Properties predicted by machine learning (not simulated directly).

Calculations on the (001) surface of Mg3Cu4Ag2Ge3Se12 in Cmm2 with ML-r2SCAN yield an ionization potential of 5.23 eV.
Calculations on MnRhSbO<sub>5</sub> (111) in Pbam with ML-r²SCAN+U yield an ionization potential of 5.23 eV.
Calculations on Cr<sub>2</sub>(TeO<sub>3</sub>)<sub>3</sub> (0001) in P-3c1 with ML-r2SCAN yield an ionization potential of 4.51 eV.
Calculations on Sr<sub>2</sub>LaTaO<sub>6</sub> (001) in P2<sub>1</sub>/c with ML-r2SCAN yield an ionization potential of 4.53 eV.
Calculations on GdBiO<sub>3</sub> (201) in Pnma with ML-r2SCAN yield an ionization potential of 4.98 eV.
Calculations on the (0001) surface of FrFeF6 in R-3m with ML-r²SCAN+U yield an ionization potential of 8.95 eV.
With ML-r²SCAN+U+rVV10, we obtain for the (100) surface of Cs2La2Zr3O10 in C2/c an ionization potential of 3.43 eV.
Calculations on Ba<sub>2</sub>GaVN<sub>4</sub> (101) in Cmc2<sub>1</sub> with ML-r2SCAN yield an ionization potential of 2.92 eV.